Approximate values from a learned model for materials that may not exist (not first-principles results).

Q: What does ML-r2SCAN+rVV10 give for Ge6H16NiN10O8 (P-1, No. 2)?
A: The E_form is -0.72 eV per atom.